A fitted model's guesses for materials that may not exist:

With an ML model of a learned potential, we obtain for amorphous Al53Ta33Si7Sr7 oxide a ρ_mass of 4.85 g/cm³.

Calculations on amorphous Sb96Ti4 oxynitride with 35% N with an ML model of a learned potential yield a ρ_mass of 5.09 g/cm³.

Calculations on Ge–Se–S glass (29 at.% Ge, 40 at.% Se and 31 at.% S) with an ML model of a learned potential yield a ρ_mass of 3.23 g/cm³.

With an ML model of a learned potential, we obtain for amorphous As86Al10Ta4 oxynitride with 9% N a ρ_mass of 3.83 g/cm³.